Estimates for ideal, clean interfaces

| formula | functional | remark | result |
|---|---|---|---|
| Fm-3m Au(100) on I4/m Ga2Te5(121) | ML-estimated r²SCAN+rVV10 | this method failed a lab check: work of separation | work of separation (WoS) 1.23 J m⁻² |
| Pnma Ni2Ge(001) on I4/mcm Mo2B(211) | ML-estimated r²SCAN+rVV10 | - | work of separation (WoS) 4.53 J m⁻² |
| NbB(001)/LaSn$_3$(111) stack | ML-estimated r²SCAN+rVV10 | - | work of separation (WoS) 2.56 J m⁻² |
| Fd-3m YPt2(110) on Fd-3m HfW2(110) | ML-estimated r²SCAN+rVV10 | - | work of separation (WoS) 5.06 J m⁻² |
| R-3m Sb(0001) on P-6m2 NbN(10-10) | ML-estimated r²SCAN+rVV10 | - | work of separation (WoS) 0.47 J m⁻² |
| MnAl(001)/Sn(101) stack | ML-estimated r²SCAN+rVV10 | - | work of separation (WoS) 2.46 J m⁻² |
| YbIn(111)/CoSn$_2$(110) stack | ML-estimated r²SCAN+rVV10 | - | work of separation (WoS) 2.57 J m⁻² |
| P63/mmc Be(0001) on I4/mmm Ba2ZnN2(110) | ML-estimated r²SCAN+rVV10 | this method failed a lab check: work of separation | work of separation (WoS) 0.96 J m⁻² |
| As$_2$Te$_3$(100)/BaHfN$_2$(001) stack | ML-estimated r²SCAN+rVV10 | - | work of separation (WoS) 0.52 J m⁻² |
| YPt$_2$(110)/WSi$_2$(101) stack | ML-estimated r²SCAN+rVV10 | - | work of separation (WoS) 3.44 J m⁻² |
| Fm-3m Rh(100) on Pm-3m MgPd(110) | ML-estimated r²SCAN+rVV10 | - | work of separation (WoS) 3.9 J m⁻² |
| Fm-3m NbN(100) on Pm-3n Mo3Si(100) | ML-estimated r²SCAN+rVV10 | - | work of separation (WoS) 3.03 J m⁻² |
| film of Cr(110) on rhombohedral MoB2-structured MoB$_2$(01$\bar{1}$2) | ML-estimated r²SCAN+rVV10 | this method has passed no lab check, and failed one on pairs that react | interfacial cleavage energy 4.1 J m⁻² |
| TaN(10$\bar{1}$0) [P$\bar{6}$m2]/LiPd(0001) stack | ML-estimated r²SCAN+rVV10 | - | work of separation (WoS) 2.71 J m⁻² |
| Cmcm ZrGe2(021) on Pnma Cr3C2(001) | ML-estimated r²SCAN+rVV10 | - | work of separation (WoS) 3.26 J m⁻² |
| MgTe(11$\bar{2}$0)/Cs$_2$TeBr$_6$(100) stack | ML-estimated r²SCAN+rVV10 | - | work of separation (WoS) 0.23 J m⁻² |
| tetragonal MoO$_2$(101)/Ar(110) stack | ML-estimated r²SCAN+rVV10 | this method failed a lab check: work of separation | work of separation (WoS) 0.32 J m⁻² |
| HfMo$_2$(111)/AcCl$_3$(10$\bar{1}$0) stack | ML-estimated r²SCAN+rVV10 | this method failed a lab check: work of separation | work of separation (WoS) 0.96 J m⁻² |
| bcc W(100)/ScSe(100) stack | ML-estimated r²SCAN+rVV10 | - | work of separation (WoS) 2.26 J m⁻² |
| CoSi$_2$(111)/PdTe$_2$(0001) stack | ML-estimated r²SCAN+rVV10 | - | work of separation (WoS) 1.03 J m⁻² |
| Cd(0001)/PbCl$_2$(001) stack | ML-estimated r²SCAN+rVV10 | this method failed a lab check: work of separation | work of separation (WoS) 0.35 J m⁻² |
| Ti$_2$InN(0001)/CaBr$_2$(110) stack | ML-estimated r²SCAN+rVV10 | this method failed a lab check: work of separation | work of separation (WoS) 0.87 J m⁻² |
| R3m NiS(11-20) on P6/mmm NbAu2(10-10) | ML-estimated r²SCAN+rVV10 | - | work of separation (WoS) 3.47 J m⁻² |
| film of Ir(001) on MnP-structured NiSi(011) | ML-estimated r²SCAN+rVV10 | this method has passed no lab check, and failed one on pairs that react | interfacial cleavage energy 4.81 J m⁻² |
| NiSb(0001)/ZrSiO$_4$(100) stack | ML-estimated r²SCAN+rVV10 | this method failed a lab check: work of separation | work of separation (WoS) 1.23 J m⁻² |
| MoSi$_2$(001)/Sc$_3$InN(100) stack | ML-estimated r²SCAN+rVV10 | - | work of separation (WoS) 3.67 J m⁻² |
| TiAlN$_2$(001) [rock salt (100)]/ScSi(010) stack | ML-estimated r²SCAN+rVV10 | - | work of separation (WoS) 1.7 J m⁻² |
| Pnma ZrGe(001) on P63/mmc Mg(0001) | ML-estimated r²SCAN+rVV10 | - | work of separation (WoS) 1.67 J m⁻² |
| Fm-3m Co(111) on P63/mmc SrAgP(10-12) | ML-estimated r²SCAN+rVV10 | this method failed a lab check: work of separation | work of separation (WoS) 2.12 J m⁻² |
| NbIr(110)/ZrRh$_3$(110) stack | ML-estimated r²SCAN+rVV10 | - | work of separation (WoS) 5.15 J m⁻² |
| AuSn$_4$(010)/NdOCl(001) stack | ML-estimated r²SCAN+rVV10 | this method failed a lab check: work of separation | work of separation (WoS) 0.25 J m⁻² |
| Nb$_3$Sn(110)/Ir(110) stack | ML-estimated r²SCAN+rVV10 | - | work of separation (WoS) 6.39 J m⁻² |